Estimates, from a fitted model

# ML-estimated thermal conductivity λ [W/(m K)]; ML-estimated incompressibility [GPa]
As$_{4}$GeMnZn$_{3}$ 3.4 63
CsRb3Ge3I10 0.36 11.8
Ag$_{2}$I$_{3}$Rb 0.16 11.3
LiNdS$_{4}$Ti 1.0 60
CsFeSe$_{2}$ 1.9 20.2
Bi$_{4}$Ni$_{4}$Sb$_{2}$Zr$_{9}$ 9 112
Ba$_{2.16}$La$_{0.001}$F$_{0.84}$ 5.8 13.4
PbBr$_{0.3}$Cl$_{1.7}$ 0.47 31.2
F$_{6}$PRb 1.5 12.9
Cs$_{2}$MoO$_{6}$Si 1.4 29.6
Ga3GeP7 5.1 67
Er$_{2}$GaK$_{3}$P$_{4}$ 1.7 39.4
BiKZn 2.1 26.3
CrS$_{3}$ 5.2 48.6
Zn$_{0.82}$Mn$_{0.18}$Ga$_{2}$Se$_{4}$ 2.9 47.4
SeS$_{0.6}$PdO$_{0.4}$ 3.5 39.2
BaCs$_{2}$O$_{2}$ 1.0 27.7
CoBr 3.0 23.3
ErNdS$_{3}$Se$_{6}$ 1.3 37.5
Ag$_{0.85}$Na$_{0.15}$Cl 0.37 37.0
Cl$_{5}$Pt$_{9}$Se$_{14}$ 4.1 41.1
K0.94Na0.06MgBi 2.3 24.9
ordered LiZnSb$_{0.5}$As$_{1.5}$ 2.1 49.0
Li$_{2.7}$As$_{0.6}$Se$_{0.3}$ 2.8 31.6
BeAl$_{1.99}$Cr$_{0.01}$O$_{4}$ 31 246
Sc0.4Yb1.6Si2O7 3.9 155
TaScO4 5.1 195
Ba$_{3}$Cs$_{2}$S$_{4}$ 0.9 27.8
La$_{5}$NiO$_{28}$Rb$_{3}$W$_{6}$ 1.9 95
AlTe$_{2}$Tl 0.61 23.0
Cu$_{3}$NbS$_{3.52}$Se$_{0.48}$ 2.9 44.8
Si$_{3}$Cl$_{3.71}$S$_{0.209}$O$_{0.011}$ 1.6 12.7